Neural-network predictions for materials that may not exist (not first-principles results)

ML-r2SCAN gives a (103)-oriented Ge<sub>2</sub>Nb<sub>2</sub>Sc surface (space group I4/mmm) an E<sub>surf</sub> of 1.72 J/m2.
ML-r2SCAN predicts that the (113) surface of CaBrF (space group P4/nmm) has an E<sub>surf</sub> of 0.36 J/m2.
ML-PBEsol predicts that the (112) surface of HfFePd (space group Cmcm) has an E<sub>surf</sub> of 2.19 J/m2.
ML-r2SCAN gives a (100)-oriented In<sub>4</sub>IrNiY<sub>2</sub> surface (space group Amm2) an E<sub>surf</sub> of 1.25 J/m2.